# Output of a DFT surrogate for possibly hypothetical materials (not first-principles results)

ZnCdSe (25% Zn)/MgS0.25Se0.6875Te0.0625 heterojunction grown on CdS(001) by ML-HSE06 + spin-orbit coupling (remark: this method failed a lab check) → CBO (MgS0.25Se0.6875Te0.0625 − Zn0.25Cd0.75Se) 1.13 eV
In0.125Al0.875As/In0.1875Al0.8125P on GaAs(001) by ML-HSE06 + spin-orbit coupling (remark: this method failed a lab check) → CBO (In0.1875Al0.8125P − In0.125Al0.875As) -0.30 eV
In0.375Al0.625As0.4375Sb0.5625/InAs0.25P0.75 on GaSb(001) by ML-HSE06 + spin-orbit coupling (remark: this method failed a lab check) → CBO (InAs0.25P0.75 − In0.375Al0.625As0.4375Sb0.5625) -0.74 eV
In0.9375Al0.0625As0.5P0.5/In0.875Al0.125As on InP(001) by ML-HSE06 + spin-orbit coupling (remark: this method failed a lab check) → CBO (In0.875Al0.125As − In0.9375Al0.0625As0.5P0.5) -0.14 eV
In0.1875Ga0.8125P/GaAs0.0625P0.9375 on AlP(001) by ML-HSE06 + spin-orbit coupling (remark: this method failed a lab check) → CBO (GaAs0.0625P0.9375 − In0.1875Ga0.8125P) 0.00 eV
In0.5Al0.125Ga0.375P/Al0.125Ga0.875P0.5Sb0.5 heterojunction grown on GaAs(110) by ML-HSE06 + spin-orbit coupling (remark: this method failed a lab check) → CBO (Al0.125Ga0.875P0.5Sb0.5 − In0.5Al0.125Ga0.375P) -0.06 eV
In0.625Al0.375As0.875P0.125/Hg0.125Cd0.75Mg0.125S on In0.375Al0.625As(110) by ML-HSE06 + spin-orbit coupling (remark: this method failed a lab check) → CBO (Hg0.125Cd0.75Mg0.125S − In0.625Al0.375As0.875P0.125) -0.49 eV
Si0.625Ge0.375/Al0.25Ga0.75As0.625Sb0.375 on GaAs(001) by ML-HSE06 + spin-orbit coupling (remark: this method failed a lab check) → CBO (Al0.25Ga0.75As0.625Sb0.375 − Si0.625Ge0.375) 0.55 eV
GaAsSb (62.5% Sb)/InAlAs (12.5% In) heterojunction grown on InP(110) by ML-HSE06 + spin-orbit coupling (remark: this method failed a lab check) → CBO (In0.125Al0.875As − GaAs0.375Sb0.625) 0.20 eV
GeSn (6.25% Sn)/SiGe (40.625% Ge) heterojunction grown on Si(001) by ML-HSE06 + spin-orbit coupling (remark: this method failed a lab check) → CBO (Si0.59375Ge0.40625 − Ge0.9375Sn0.0625) -0.20 eV
GaAsSb (68.75% Sb)/InGaSb (6.25% In) heterojunction grown on GaAs(110) by ML-HSE06 + spin-orbit coupling (remark: this method failed a lab check) → CBO (In0.0625Ga0.9375Sb − GaAs0.3125Sb0.6875) -0.03 eV
GaAsP (50% P)/AlGaP (75% Al) heterojunction grown on GaAs(001) by ML-HSE06 + spin-orbit coupling (remark: this method failed a lab check) → CBO (Al0.75Ga0.25P − GaAs0.5P0.5) -0.47 eV
Hg0.25Mg0.75Se/Zn0.4375Cd0.5625Se0.1875Te0.8125 on ZnTe(001) by ML-HSE06 + spin-orbit coupling (remark: this method failed a lab check) → CBO (Zn0.4375Cd0.5625Se0.1875Te0.8125 − Hg0.25Mg0.75Se) 0.38 eV
AlGaN (31.25% Al)/ZnO heterojunction grown on AlN(0001) by ML-HSE06 + spin-orbit coupling (remark: this method failed a lab check) → CBO (ZnO − Al0.3125Ga0.6875N) -0.83 eV
AlP0.5Sb0.5/In0.8125Al0.1875P on GaSb(001) by ML-HSE06 + spin-orbit coupling (remark: this method failed a lab check) → CBO (In0.8125Al0.1875P − AlP0.5Sb0.5) -0.13 eV
InP/In0.3125Al0.6875As0.875P0.125 on InP(001) by ML-HSE06 + spin-orbit coupling (remark: this method failed a lab check) → CBO (In0.3125Al0.6875As0.875P0.125 − InP) 0.52 eV
InGaAs (62.5% In)/GaPSb (75% Sb) heterojunction grown on InAs(001) by ML-HSE06 + spin-orbit coupling (remark: this method failed a lab check) → CBO (GaP0.25Sb0.75 − In0.625Ga0.375As) 0.66 eV
GaAsSb (68.75% Sb)/CdMgSe (50% Cd) heterojunction grown on GaSb(001) by ML-HSE06 + spin-orbit coupling (remark: this method failed a lab check) → CBO (Cd0.5Mg0.5Se − GaAs0.3125Sb0.6875) 0.15 eV
In0.375Al0.0625Ga0.5625As/ZnSSe (75% Se) heterojunction grown on GaAs0.5625P0.4375(001) by ML-HSE06 + spin-orbit coupling (remark: this method failed a lab check) → CBO (ZnS0.25Se0.75 − In0.375Al0.0625Ga0.5625As) 0.34 eV
GaAs0.5Sb0.5/In0.1875Al0.8125Sb on AlAs0.375Sb0.625(001) by ML-HSE06 + spin-orbit coupling (remark: this method failed a lab check) → CBO (In0.1875Al0.8125Sb − GaAs0.5Sb0.5) 0.56 eV
In0.5Ga0.5As0.0625Sb0.9375/In0.4375Al0.5625As0.6875Sb0.3125 heterojunction grown on InAs(001) by ML-HSE06 + spin-orbit coupling (remark: this method failed a lab check) → CBO (In0.4375Al0.5625As0.6875Sb0.3125 − In0.5Ga0.5As0.0625Sb0.9375) 0.06 eV
GaAsP (12.5% P)/ZnSeTe (12.5% Te) heterojunction grown on Zn0.9375Cd0.0625Se(001) by ML-HSE06 + spin-orbit coupling (remark: this method failed a lab check) → CBO (ZnSe0.875Te0.125 − GaAs0.875P0.125) 0.11 eV
AlAsSb (62.5% Sb)/In0.25Al0.75As0.375Sb0.625 heterojunction grown on Al0.8125Ga0.1875P(110) by ML-HSE06 + spin-orbit coupling (remark: this method failed a lab check) → CBO (In0.25Al0.75As0.375Sb0.625 − AlAs0.375Sb0.625) 0.06 eV
SiGe (15.625% Ge)/SiGe (68.75% Ge) heterojunction grown on Ge(001) by ML-HSE06 + spin-orbit coupling (remark: this method failed a lab check) → CBO (Si0.3125Ge0.6875 − Si0.84375Ge0.15625) 0.50 eV